Estimates, from a fitted model

Columns: ML-estimated band gap [electron volts]; ML-estimated volume per atom [Å^3]
Lu$_{0.3}$In$_{1.7}$O$_{3}$ 3.46 13.02
Dy2CaMnO6 (P21/c) 2.15 11.93
Cd$_{3}$As$_{1.6}$Au$_{0.4}$ 0.26 23.9
Ag$_{5}$P$_{2}$O$_{12}$ 1.44 13.28
Ta0.5Hf0.61N0.39O1.5 1.80 11.42
W$_{3}$Ni$_{2}$O$_{8}$ 1.86 10.60
WS$_{0.92}$Te$_{0.08}$Se 1.71 19.36
W0.75Mo0.25O3 (P21/c) 2.57 13.56
PbSe$_{0.97}$O$_{0.03}$ 0.25 28.5
ZnW$_{0.96}$Cr$_{0.04}$O$_{4}$ 3.50 11.21
GaAs$_{0.86}$N$_{0.14}$ 1.08 20.9
Eu$_{2}$InSbSe$_{5}$ (Cmc2$_{1}$) 1.50 27.5
K$_{2}$W$_{3}$Se$_{3}$O$_{16}$ 3.67 15.12
Be$_{0.2}$Mn$_{0.8}$O 3.55 10.38
Ga$_{2}$GePbS$_{6}$ 2.50 23.0
Ba$_{2}$TiSnO$_{6}$ 3.26 13.35
Dy4ZrSe4O4 1.22 18.91
Ag$_{0.0064}$Cu$_{0.6287}$Ga$_{0.62}$Ge$_{0.375}$S$_{2}$ 2.36 19.77
KEuBr$_{3}$ 3.02 36.0
NiPO3 4.11 10.91
BaSr$_{0.9}$Ca$_{0.1}$ZnWO$_{6}$ 3.58 12.93
KBa$_{0.37}$Sn$_{1.63}$O$_{4}$ 3.50 14.81
Hf$_{3}$SiO$_{8}$ 6.11 10.72
Cd$_{2}$InCu$_{0.9}$Ag$_{0.1}$Se$_{4}$ 1.05 26.3
CsYSnSe3 1.62 32.3
Sr$_{1.85}$Ba$_{0.15}$Sb$_{2}$S$_{3}$O$_{2}$ 2.38 22.9
KYbZnS$_{3}$ 2.47 23.6
Hg$_{3}$Rb$_{2}$Se$_{8}$Si$_{2}$ 2.24 29.3
Ta3Cl8 1.24 22.9
Tl$_{3}$SbSe$_{4}$ 1.15 29.7
Ba$_{0.1}$Eu$_{0.9}$YCuSe$_{3}$ 1.76 24.3
Y0.998Yb0.002PO4 8.59 11.92